Au16Ni9Ce3Sr4 (I4mm) | ML-r2SCAN | intensity reflection coefficient at 650 nm 57.4 %
Pt2Sc2Cd (I4/mmm) | ML-r2SCAN | intensity reflection coefficient at 650 nm 56.3 %
Ge2CuGa2 (P4/mbm) | ML-r2SCAN | intensity reflection coefficient at 650 nm 72.0 %
Sc12Sr (I4/mmm) | ML-r2SCAN | intensity reflection coefficient at 650 nm 56.1 %
SnInSc (Cmcm) | ML-r2SCAN | intensity reflection coefficient at 650 nm 60.6 %
RhMnCaGe2 (I-4m2) | ML-r2SCAN | intensity reflection coefficient at 650 nm 48.1 %
Rh5Ti3 (Pbam) | ML-r2SCAN | intensity reflection coefficient at 650 nm 57.2 %
CdCo2V (P4/mmm) | ML-r2SCAN | intensity reflection coefficient at 650 nm 57.2 %
Fr3Ag2HgI9 (P-3m1) | ML-r2SCAN+rVV10 | intensity reflection coefficient at 650 nm 12.5 %
Ag5Si3 (Cmcm) | ML-r2SCAN | intensity reflection coefficient at 650 nm 67.2 %
Sc2Ti3As12RhW3 (P1) | ML-r2SCAN | intensity reflection coefficient at 650 nm 50.9 %
AgZn5Ti6 (Immm) | ML-r2SCAN | intensity reflection coefficient at 650 nm 51.9 %
HfMn2Zn (Fm-3m) | ML-r2SCAN | intensity reflection coefficient at 650 nm 57.3 %
Ru2NbB2 (I4/mmm) | ML-r2SCAN | intensity reflection coefficient at 650 nm 55.6 %
Zr5NbGe3Te2Se (P21/c) | ML-r2SCAN | intensity reflection coefficient at 650 nm 46.4 %
AuIr2Ti3 (P4/mmm) | ML-r2SCAN | intensity reflection coefficient at 650 nm 54.0 %
Ca2Rh2Ge3 (C2/m) | ML-r2SCAN | intensity reflection coefficient at 650 nm 47.2 %
Cu2Nd3Si7 (P2/m) | ML-r2SCAN | intensity reflection coefficient at 650 nm 60.7 %
Au2AgNiSc4 (R-3m) | ML-r2SCAN | intensity reflection coefficient at 650 nm 44.2 %
CaNiZn4 (Cmcm) | ML-r2SCAN | intensity reflection coefficient at 650 nm 74.0 %
Zr4Ta2Zn2CuAu3 (P-42m) | ML-r2SCAN | intensity reflection coefficient at 650 nm 55.9 %
MnGdGe (P4/nmm) | ML-r2SCAN | intensity reflection coefficient at 650 nm 49.8 %
Sn3Ga2Pt (Cmmm) | ML-r2SCAN | intensity reflection coefficient at 650 nm 73.3 %
IrSn4Ti5 (P4/mmm) | ML-r2SCAN | intensity reflection coefficient at 650 nm 51.3 %